Estimated by a model fitted to DFT

Within estimated r2SCAN+rVV10, P63/m Ti3Se4(10-10) on P4/nmm NdOCl(001) (remark: this method failed a lab check: work of separation) is found to have a work of interfacial separation of 0.53 J m⁻².
Fm-3m LaN (100) on R-3c Al2O3 (11-23) was studied in estimated r2SCAN+rVV10, where its work of interfacial separation equals 2.2 J m⁻².
Within estimated r2SCAN+rVV10, I-42d MgSiAs2 (101) on Pm-3m SrMnO3 (100) is found to have a work of interfacial separation of 1.9 J m⁻².
P42/mnm TaO2 (100) on Im-3m W (110) was studied in estimated r2SCAN+rVV10, where its work of interfacial separation equals 2.38 J m⁻².
Within estimated r2SCAN+rVV10, I4/m Ti4O5 (001) on P63/mmc Zn (0001) is found to have a work of interfacial separation of 1.33 J m⁻².
Fm-3m Pt (100) on P213 ZrOS (100) was studied in estimated r2SCAN+rVV10 (remark: this method failed a lab check: work of separation), where its work of interfacial separation equals 2.59 J m⁻².
Within estimated r2SCAN+rVV10, P6/mmm SrAg5 (0001) on P63/mmc Pm (0001) is found to have a work of interfacial separation of 2.25 J m⁻².
P6/mmm NbAu2 (10-10) on R-3m RbHoSe2 (10-14) was studied in estimated r2SCAN+rVV10 (remark: this method failed a lab check: work of separation), where its work of interfacial separation equals 1.8 J m⁻².
Within estimated r2SCAN+rVV10, a TiN (001) coating on ReO3 (110) (remark: this method has passed no lab check, and failed one on pairs that react) is found to have a work of separation (WoS) of 1.45 J m⁻².
I-42d CuAlTe2 (110) on P42/mnm GeO2 (100) was studied in estimated r2SCAN+rVV10, where its work of interfacial separation equals 0.68 J m⁻².
Imma Ca3GeO (121) on Fm-3m K2O (110) was studied in estimated r2SCAN+rVV10, where its work of interfacial separation equals 1.02 J m⁻².
Within estimated r2SCAN+rVV10, P42/mnm IrO2(101) on R-3m CsICl2(01-12) (remark: this method failed a lab check: work of separation) is found to have a work of interfacial separation of 0.73 J m⁻².
Within estimated r2SCAN+rVV10, a K (110) coating on anatase-structured TiO2 (001) (remark: this method failed a lab check: a work of adhesion's change between two substrates) is found to have a work of separation (WoS) of 1.23 J m⁻².
P-6m2 LiPd (10-10) on Pm-3m BaNbO3 (100) was studied in estimated r2SCAN+rVV10, where its work of interfacial separation equals 2.1 J m⁻².
Within estimated r2SCAN+rVV10, a Sb (0001) coating on CaMoO4 (001) (remark: this method failed a lab check: a work of adhesion's change between two substrates) is found to have a work of separation (WoS) of 0.26 J m⁻².
Within estimated r2SCAN+rVV10, F-43m BP (111)B on P63/mmc MoTe2 (0001) is found to have a work of interfacial separation of 0.41 J m⁻².